crystal, theory, contact potential Vc [eV]
Fd-3m MgCu2(111) covered by P63/mmc La(0001), ML-r²SCAN+rVV10, -1.14
Fm-3m VN(100) covered by C2/m TaTe2(20-1), ML-r²SCAN+rVV10, 1.20
Pa-3 PdAs2(110) on Pm-3m LuPd(100), ML-r²SCAN+rVV10, 1.10
P4132 Nb3Al2C(100) on P4/mmm FePt(001), ML-r²SCAN+rVV10, -0.67
C2/m Ni3Sn4(100) covered by I4/mcm Hf2Si(101), ML-r²SCAN+rVV10, -0.84
I4/mcm Ta2B(211) covered by Pnma PtSi(011), ML-r²SCAN+rVV10, 0.39
Fm-3m Rh(100) covered by Pm-3m YMg(100), ML-r²SCAN+rVV10, -2.15
"Fm-3m ThSe(100) covered by P4/mmm NbRu(110), coincidence cell 2", ML-r²SCAN+rVV10, 1.87
P-6m2 NbN(10-11) covered by Pm-3m Cu3Au(110), ML-r²SCAN+rVV10, 0.85
Pm-3m Sc3InN(100) covered by Im-3m Na(110), ML-r²SCAN+rVV10, -0.60
"Cmcm CrB(111) covered by P4/mmm MnIr(110), coincidence cell 3", ML-r²SCAN+rVV10, -0.33
"P63/mmc Ti2GaC(0001) on Fm-3m TaN(100), fit 2", ML-r²SCAN+rVV10, 1.73
P4/mbm Mo3B2(201) covered by Cmcm ScGe2(010), ML-r²SCAN+rVV10, 0.29
Ccce AuSn4(001) covered by I4/mcm Ta2Si(112), ML-r²SCAN+rVV10, -0.35
Fm-3m TbAs(100) on Fm-3m Pd(111), ML-r²SCAN+rVV10, -1.34
Pm-3n Nb3Au(100) covered by Pmmn Cu3Sn(001), ML-r²SCAN+rVV10, 0.41
"Cmcm HfGe2(010) covered by Pm-3m HfRu(110), coincidence cell 3", ML-r²SCAN+rVV10, -0.26
Pm-3m Sc3InN(110) covered by Fm-3m Pt(100), ML-r²SCAN+rVV10, 2.97
I4/mmm WSi2(101) on P63/mmc Ta2GaC(0001), ML-r²SCAN+rVV10, 0.09
Fd-3m NdPt2(100) covered by I4/mmm In(001), ML-r²SCAN+rVV10, 0.01
"Fm-3m Ag(111) covered by P-6m2 MoP(0001), coincidence cell 2", ML-r²SCAN+rVV10, -0.21
P63/mmc Ti(0001) covered by P6422 TaSi2(10-11), ML-r²SCAN+rVV10, 0.03
C2/m Ta2Te3(20-1) covered by Fm-3m Ni(111), ML-r²SCAN+rVV10, 0.22
P6/mmm TaB2(0001) on P6/mmm YSi2(10-10), ML-r²SCAN+rVV10, 0.35